# Properties predicted by machine learning for real and hypothetical materials (not first-principles results)

Task: estimate the ML-r²SCAN+rVV10 result for a (110)-oriented Cs7Fe4Te8 surface (No. 9) (from the bulk band edges).
Answer: IP 3.24 eV

Q: What does ML-r2SCAN give for La2Zn4Ru (P21/m)?
A: The plasma energy is 2.66 eV.

Task: estimate the ML-HSE06 + SOC result for the interface of Ge0.875Sn0.125 with Si0.65625Ge0.34375, coherently strained to (001)-oriented Si0.25Ge0.75 (remark: this method failed a lab check).
Answer: barrier height for holes going from Ge0.875Sn0.125 to Si0.65625Ge0.34375 0.75 eV

Q: What does ML-r²SCAN+rVV10 give for a (105)-oriented Fr2Ca4SbAsO2 surface (No. 123)?
A: The surface energy γ is 0.68 J/m².